The following values are all machine-learning estimates of the named functional's results, rather than calculations or measurements. Some random noise has been added.

Within surrogate r²SCAN, the best-site segregation energy (interface minus semiconductor interior) for interstitial N at the buried interface of YB12 (relaxed from COD 2310102)-covered SiGe(110) (remark: an idealized interface) comes to -2.6 eV.
For Sb occupying one Si site at the buried interface of ErBi-covered Si(111) (remark: an idealized interface), the surrogate r²SCAN segregation energy (final minus initial energy as the dopant leaves the semiconductor interior for the best interface site) is about -1.2 eV.
Surrogate r²SCAN | an interface between TiB (relaxed from COD 9008946) and Si(110) containing the Sb-on-Si substitution (remark: an idealized interface) | bulk-to-interface segregation energy | -1.1 eV
Within the surrogate r²SCAN approximation, the bulk-to-interface segregation energy for a substitutional C atom at the junction of Sc3Si5 (AlB2 type with ordered vacancies) and Si(001) (remark: an idealized interface) takes the value about -0.10 eV.
Note on the P_Si substitutional defect at the junction of Hf5Ge3 and Si(111) (remark: an idealized interface): segregation energy (minimum dopant energy over interface sites minus its energy within the semiconductor) with surrogate r²SCAN is -0.89 eV.
Within surrogate r²SCAN, the segregation energy for an interstitial Cu atom at the Pt2Ge (Fe2P type)/Si(111) interface (remark: an idealized interface) comes to -1.1 eV.
